We note that As1 C1 Cs1 Se1 has an ML-estimated bulk modulus K of 8.9 gigapascals.
We note that Be1 Ca2 Sb2 has an ML-estimated electronic dielectric constant of 8.9.
We note that Ce2 Er4 Ge4 O17 has an ML-estimated elastic modulus of 198 GPa.
We note that Hf1 Hg1 O4 Sm1 has an ML-estimated band gap of 3.39 eV.
We note that NdNi2B2 has an ML-estimated electrical resistivity of 4.4 μΩ·cm.
We note that Nb1 Ni2 has an ML-estimated formation enthalpy of -0.20 eV atom⁻¹.
We note that Ce1 Mn1 O4 has an ML-estimated formation enthalpy of -2.97 eV atom⁻¹.
We note that Cs2As0.4P1.6PdSe6 has an ML-estimated band gap of 1.50 eV.
We note that Mg7Pd3 (Im-3m) has an ML-estimated fusion temperature of 1069 K.
We note that Tl2Ge(AsSe3)2 has an ML-estimated volume per atom of 28 Å³.
We note that Hf4ZrC5 has an ML-estimated elastic modulus of 415 GPa.
We note that Cu2Zn0.4Cd0.6O4 has an ML-estimated band gap of 1.15 eV.